ML estimates

When cubic HfB12 (100) grown on cubic TaN (100) is calculated with ML-r2SCAN+rVV10 (remark: this method failed a lab check), the separation work is 3.45 J m⁻².
When cubic InAs (110) grown on tetragonal TaAs (001), coincidence cell 2 is calculated with ML-r2SCAN+rVV10 (remark: this method failed a lab check), the separation work is 2.85 J m⁻².
We ran ML-r2SCAN+rVV10 on cubic AlP (110) grown on body-centered cubic Nb (110) (remark: this method failed a lab check) and found that its separation work is 2.94 J m⁻².
When hexagonal Mg (0001) grown on cubic GaN (100) is calculated with ML-r2SCAN+rVV10 (remark: this method failed a lab check), the separation work is 3.47 J m⁻².
We ran ML-r2SCAN+rVV10 on cubic SrCl2 (111) grown on cubic CaO (100) (remark: this method failed a lab check) and found that its separation work is 0.30 J m⁻².
When tetragonal SrWO4 (001) grown on orthorhombic Y3TaO7 (010), coincidence cell 2 is calculated with ML-r2SCAN+rVV10 (remark: this method failed a lab check), the separation work is 1.07 J m⁻².
We ran ML-r2SCAN+rVV10 on orthorhombic Y3Ge4 (001) grown on ferroelectric orthorhombic HfO2 (100) (remark: this method failed a lab check) and found that its separation work is 1.55 J m⁻².
When rock-salt NbN (100) grown on α-CaF2 (111) is calculated with ML-r2SCAN+rVV10 (remark: this method failed a lab check), the separation work is 0.71 J m⁻².